A fitted model's guesses.

Formula, Symmetry, Functional, Intrinsic resistivity at 300 K [micro-ohm cm]
rhombohedral C3 Nb2 Zr2, "R3̄m, No. 166", ML-r2SCAN meta-GGA, 20
monoclinic Hf2 N3 V8, "C2/m, No. 12", ML-r2SCAN meta-GGA, 72
CaMg2Ag3, I222, ML-DFT (PBEsol), 9
tetragonal Ag2 Si2 W1, "I4/mmm, No. 139", ML-r2SCAN meta-GGA, 14
rhombohedral Ag2 B2 Co7 Mn1 Sr2, "R3̄m, No. 166", ML-r2SCAN meta-GGA, 47
tetragonal Al2 Ca5 In1, "I4/mcm, No. 140", ML-r2SCAN meta-GGA, 67
tetragonal Ca1 Ir2 Si2, "I4/mmm, No. 139", ML-PBEsol + SOC, 13
cubic Gd3 N1 Pt1, "Pm3̄m, No. 221", ML-DFT (PBEsol), 62